Estimated by a model fitted to DFT

| Crystal | Symmetry | Case | Functional | Remark | Charge transition level (+1/0) below the conduction band minimum [eV] |
|---|---|---|---|---|---|
| wurtzite GaN | P63mc | C on Ga's site next to Ca on Ga's site | ML-predicted HSE06 | shallow levels aren't counted | 2.37 |